| Formula | Symmetry | Theory | Average sound speed v_avg [km/s] |
|---|---|---|---|
| Ho₄Ti₇AlGa₁₆ | P6₃/mmc | ML-r2SCAN | 3.41 |
| RePd₃Y₄ | Pm | ML-r2SCAN | 2.25 |